Mn3Cu2O8(10-1) slab [C2/m, No. 12] by ML-r²SCAN+U => predicted E_g,surf 0.58 eV
FrC2(11-1) slab [C2/c, No. 15] by ML-r²SCAN => predicted E_g,surf 2.31 eV
Mg6Te5S(101) slab [C2/m, No. 12] by ML-r²SCAN => predicted E_g,surf 1.45 eV
MnVO4F(10-1) slab [P-1, No. 2] by ML-r²SCAN+U => predicted E_g,surf 0.88 eV